Approximate values: calculated results with some random noise added.

For a WS2/SnSe van der Waals heterostructure (remark: this method failed a lab check: barrier for holes), the valence band lineup (SnSe measured from WS2) expected from approximate r2SCAN+rVV10 with HSE06 band edges is 1.2 eV.
Applied to the manganese–vacancy pair moving on the silver sublattice in metallic silver (Fm-3m, No. 225, fcc), approximate r²SCAN gives the vacancy–solute binding energy (positive values indicate attraction) as 0.0 eV.
Estimated E_bind (Fermi level at the conduction band minimum, positive means attraction) for the barium–sulfur complex (Ba_{Hf}–S_{O}) in monoclinic hafnium dioxide (approximate HSE06): 0.9 eV.
According to approximate HSE06, the highest saddle-point energy for solute jumps for the germanium–vacancy pair moving on the gallium sublattice in gallium monoarsenide (F-43m, No. 216, zinc-blende, -2 charge state) equals 2.34 eV.
For Re in Rh at 500 K, the segregation energy at the most favourable site expected from approximate r²SCAN is about 0.08 eV.
Modelling the beryllium–gallium complex (Be_{Ga}–Ga_{Sb}) in zinc blende gallium(III) antimonide with approximate r²SCAN, one finds that the E(−/3−) - E_VBM is 0.25 eV.
[approximate r2SCAN+rVV10 with HSE06 band edges] The conduction band lineup (GaSb measured from ZrO2) for the GaSb (110) [F-43m]/ZrO2 (100) [P4_2/nmc] heterojunction is -1.10 eV.
Here the E_CBM - E(2+/+) for Si on Ga's site next to a vacancy of In in InGaZnO4 (P2/m, an ordered alloy) (remark: Si_Ga–v_In(+2) can rearrange into a lower defect; the host may rearrange around Si_Ga–v_In(+2); a lower state of Si_Ga–v_In(+2) may be missing; Si_Ga–v_In(+1) can rearrange into a lower defect; the host may rearrange around Si_Ga–v_In(+1); Si_Ga–v_In can rearrange into a lower defect) is given by approximate HSE06 as 2.40 eV.
The table lists the approximate r²SCAN E_bind ((N_{O}–Sr_{Hf})^•••••• formed from N_{O}^••••• + Sr_{Hf}^•, positive means attraction) for N on O's site next to Sr on Hf's site in HfZrO4 (Pc, an ordered alloy) (remark: the host may rearrange around N_O–Sr_Hf(+6); N_O–Sr_Hf(+6) may not be converged; the host may rearrange around N_O(+5); N_O(+5) may not be converged; the host may rearrange around Sr_Hf(+1)) as 0.9 eV.
The approximate HSE06 E_bind (neutral defects, positive means attraction) for C on Si's site next to vanadium (V, which isn't a vacancy) on Si's site in 4H-SiC (P63mc) is about 0.1 eV.
System: the silicon–vacancy complex (Si_{Y}–V_{Y}) in cubic yttrium(III) oxide (Ia-3, No. 206) (remark: the host may rearrange around Si_Y–v_Y(+1)); functional: approximate r²SCAN; E(+/2−) - E_VBM: about 0.31 eV.
